Rough figures, taken from calculations and perturbed at random

Task: estimate the approximate r2SCAN result for interstitial W atoms, q = +2 in HfO2 (polar orthorhombic).
Answer: rate-limiting migration barrier (along [1 0 0]) 2.87 eV

Q: What does approximate r2SCAN give for interstitial Ag in charge state +1 in BeO (wurtzite) (remark: In r2SCAN a form with the displaced host atom further from the guest, or the host further rearranged, lies up to 0.2 eV below the lowest compact form)?
A: The rate-limiting migration barrier (within the (0 0 1) plane) is 0.84 eV.

Q: What does approximate r2SCAN give for migration of interstitial sulfur in Al2O3 (C2/m) (θ-phase, charge -2)?
A: The long-range migration barrier (along [0 1 0]) is 1.38 eV.

Task: estimate the approximate r2SCAN result for mobile interstitial Mg in charge state +2 in ZnTe (zinc-blende).
Answer: migration barrier (in all three dimensions) 0.67 eV